{"formula": "amorphous Zn43Si23Sb20W14 oxide", "xc": "ML-r2SCAN", "remark": "a learned potential made the glass", "static relative permittivity εr": 10.6}
{"formula": "amorphous W72B28 oxynitride with 21% N", "xc": "ML-r2SCAN", "remark": "a learned potential made the glass", "static relative permittivity εr": 11.6}
{"formula": "amorphous Ta60Ga30Cu10 oxide", "xc": "ML-r2SCAN", "remark": "a learned potential made the glass", "static relative permittivity εr": 15.2}
{"formula": "melt-quenched amorphous Si0.91La0.09O1.623N0.221", "xc": "ML-r2SCAN", "remark": "a learned potential made the glass", "static relative permittivity εr": 5.84}
{"formula": "melt-quenched amorphous (TiO2)0.65(SiO2)0.35", "xc": "ML-r2SCAN", "remark": "a learned potential made the glass", "static relative permittivity εr": 13.7}
{"formula": "melt-quenched amorphous Sn54Se42S4", "xc": "ML-r2SCAN", "remark": "a learned potential made the glass", "static relative permittivity εr": 31.9}
{"formula": "amorphous Sn64Zn20Mg16 oxide", "xc": "ML-r2SCAN", "remark": "a learned potential made the glass", "static relative permittivity εr": 14.1}
{"formula": "amorphous Al83Ti17 oxynitride with 13% N", "xc": "ML-r2SCAN", "remark": "a learned potential made the glass", "static relative permittivity εr": 11.4}
{"formula": "melt-quenched amorphous (SiO2)0.663(Ga2O3)0.143(ZrO2)0.126(CaO)0.069", "xc": "ML-r2SCAN", "remark": "a learned potential made the glass", "static relative permittivity εr": 6.79}
{"formula": "melt-quenched amorphous (SnO2)0.586(ZnO)0.366(In2O3)0.047", "xc": "ML-r2SCAN", "remark": "a learned potential made the glass", "static relative permittivity εr": 14.8}
{"formula": "melt-quenched amorphous Ge6Te29Se65", "xc": "ML-r2SCAN", "remark": "a learned potential made the glass", "static relative permittivity εr": 16.3}
{"formula": "melt-quenched amorphous Ge31Sb21Se48", "xc": "ML-r2SCAN", "remark": "a learned potential made the glass", "static relative permittivity εr": 22.6}
{"formula": "melt-quenched amorphous (Ta2O5)0.344(HfO2)0.438(Bi2O3)0.219", "xc": "ML-r2SCAN", "remark": "a learned potential made the glass", "static relative permittivity εr": 21.7}
{"formula": "amorphous Fe55N23Al13Ti9 oxide", "xc": "ML-r2SCAN", "remark": "a learned potential made the glass", "static relative permittivity εr": 13.9}
{"formula": "melt-quenched amorphous (Al2O3)0.267(Bi2O3)0.26(HfO2)0.473", "xc": "ML-r2SCAN", "remark": "a learned potential made the glass", "static relative permittivity εr": 18.3}
{"formula": "melt-quenched amorphous La15Ge59Se26", "xc": "ML-r2SCAN", "remark": "a learned potential made the glass", "static relative permittivity εr": 24.3}
{"formula": "melt-quenched amorphous Si0.54B0.3Hf0.16O1.168N0.454", "xc": "ML-r2SCAN", "remark": "a learned potential made the glass", "static relative permittivity εr": 6.46}
{"formula": "melt-quenched amorphous (BaO)0.59(PbO)0.34(TeO2)0.07", "xc": "ML-r2SCAN", "remark": "a learned potential made the glass", "static relative permittivity εr": 15.1}
{"formula": "melt-quenched amorphous Si0.57B0.43O0.874N0.607", "xc": "ML-r2SCAN", "remark": "a learned potential made the glass", "static relative permittivity εr": 4.85}
{"formula": "melt-quenched amorphous (SnO2)0.876(Al2O3)0.096(In2O3)0.028", "xc": "ML-r2SCAN", "remark": "a learned potential made the glass", "static relative permittivity εr": 13.9}
{"formula": "amorphous Si4Se55Te41", "xc": "ML-r2SCAN", "remark": "a learned potential made the glass", "static relative permittivity εr": 20.3}
{"formula": "amorphous Hf84Sr16 oxynitride with 43% N", "xc": "ML-r2SCAN", "remark": "a learned potential made the glass", "static relative permittivity εr": 21.2}
{"formula": "melt-quenched amorphous Ge32N68 (2.895 g/cm3)", "xc": "ML-r2SCAN", "remark": "a learned potential made the glass", "static relative permittivity εr": 10.7}
{"formula": "melt-quenched amorphous (Ta2O5)0.439(Al2O3)0.327(La2O3)0.103(SiO2)0.131", "xc": "ML-r2SCAN", "remark": "a learned potential made the glass", "static relative permittivity εr": 13.8}